Task: estimate the ML-r2SCAN+U result for orthorhombic Mn<sub>2</sub>TiO<sub>3</sub> (space group Pmmn, #59).
Answer: electronic permittivity 6.49

Q: What does ML-r2SCAN and r2SCAN+rVV10 give for monoclinic hafnium molybdate (HfMo<sub>2</sub>O<sub>8</sub>) (space group C2/m, #12)?
A: The electronic permittivity is 4.02.

Q: What does ML-r²SCAN give for orthorhombic ZnInGaGeAs<sub>2</sub>P<sub>2</sub> (space group Pmm2, #25)?
A: The electronic permittivity by r2SCAN is 11.5.

Q: What does ML-r²SCAN give for rhombohedral CaAsO<sub>3</sub> (space group R3, #146)?
A: The electronic permittivity by r2SCAN is 3.16.

Task: estimate the ML-HSE06 result for Al3Ag5B2O10 (space group Cm).
Answer: electronic permittivity 4.02

Q: What does ML-r2SCAN and r2SCAN+rVV10 give for rhombohedral KTbSe<sub>2</sub> (space group R-3m, #166)?
A: The electronic permittivity is 5.10.

Task: estimate the ML-HSE06 result for monoclinic InAs<sub>3</sub>O<sub>9</sub> (space group P2<sub>1</sub>/c, #14).
Answer: electronic permittivity 2.83

Task: estimate the ML-HSE06 result for Be6PN3 (space group Ia-3).
Answer: electronic permittivity 5.74

Q: What does ML-r²SCAN give for orthorhombic K<sub>4</sub>Zr<sub>3</sub>UV<sub>2</sub>O<sub>16</sub> (space group Pca2<sub>1</sub>, #29)?
A: The electronic permittivity is 3.56.

Q: What does ML-HSE06 give for C4H7NO6P2S2 (space group P-1)?
A: The electronic permittivity is 2.78.

Task: estimate the ML-r²SCAN result for tetragonal AgPu<sub>2</sub>PSe<sub>2</sub> (space group I-4m2, #119).
Answer: electronic permittivity by r2SCAN 13.4

Q: What does ML-r²SCAN give for monoclinic MgBe<sub>8</sub>P<sub>6</sub> (space group P2<sub>1</sub>/m, #11)?
A: The electronic permittivity by r2SCAN is 9.4.

Task: estimate the ML-HSE06 result for cubic LiCa<sub>4</sub>B<sub>3</sub>N<sub>6</sub> (space group Im-3m, #229).
Answer: electronic permittivity 3.92

Q: What does ML-r2SCAN and r2SCAN+rVV10 give for monoclinic Sr<sub>6</sub>Sn<sub>3</sub>GeSe<sub>7</sub>S<sub>9</sub> (space group Pm, #6)?
A: The electronic permittivity is 5.81.

Task: estimate the ML-r²SCAN result for NaLi3Cd2Ge2Te8 (space group Fdd2).
Answer: electronic permittivity by r2SCAN 6.81

Q: What does ML-HSE06 give for hexagonal TlFeO₂ (space group P6₃mc, #186)?
A: The electronic permittivity is 5.41.

Task: estimate the ML-HSE06 result for Sr6Mn5O16 (space group P3112).
Answer: electronic permittivity 4.50

Task: estimate the ML-r²SCAN result for monoclinic CsSc<sub>4</sub>ZnGa<sub>3</sub>S<sub>12</sub> (space group Cm, #8).
Answer: electronic permittivity 5.47

Q: What does ML-HSE06, on the structure from r2SCAN give for Ba7Al2Se9 (space group P312)?
A: The electronic permittivity in HSE06 is 4.87.

Task: estimate the ML-HSE06 result for Dy2Ti3Pb2Se3O8 (space group P-1).
Answer: electronic permittivity 6.74

Task: estimate the ML-r²SCAN result for orthorhombic Ca<sub>2</sub>TiO<sub>4</sub> (space group Pnma, #62).
Answer: electronic permittivity 3.24

Q: What does ML-r²SCAN give for H30PbC22SO6 (space group P21)?
A: The electronic permittivity is 2.79.

Task: estimate the ML-HSE06 result for Cu3SnP7 (space group P21/m).
Answer: electronic permittivity 13.3

Task: estimate the ML-r²SCAN result for Ag3NbTe2S2 (space group Cmm2).
Answer: electronic permittivity by r2SCAN 5.98

Task: estimate the ML-r²SCAN result for Sr5Ca5Cu4N8 (space group P63/m).
Answer: electronic permittivity 7.18

Q: What does ML-HSE06 give for BaScFe2O5 (space group P4/mmm)?
A: The electronic permittivity is 6.13.

Q: What does ML-HSE06 give for Mg4Sn3O10 (space group R3m)?
A: The electronic permittivity is 3.32.

Q: What does ML-r²SCAN give for triclinic Ac<sub>2</sub>NbSNO<sub>3</sub> (space group P1, #1)?
A: The electronic permittivity by r2SCAN is 5.68.

Task: estimate the ML-r2SCAN+U+rVV10 and HSE06 result for rhombohedral Ba<sub>6</sub>PtHf<sub>5</sub>O<sub>18</sub> (space group R-3m, #166).
Answer: electronic permittivity 4.31

Task: estimate the ML-r²SCAN result for tetragonal Na<sub>10</sub>BiCl<sub>4</sub>O<sub>5</sub> (space group I4/mmm, #139).
Answer: electronic permittivity by r2SCAN 3.03

Task: estimate the ML-r²SCAN result for monoclinic potassium silanide (KSiH<sub>3</sub>) (space group P2<sub>1</sub>/m, #11).
Answer: electronic permittivity 3.28

Task: estimate the ML-r²SCAN result for orthorhombic Na<sub>2</sub>CdSi<sub>2</sub>O<sub>6</sub> (space group Pmn2<sub>1</sub>, #31).
Answer: electronic permittivity by r2SCAN 2.62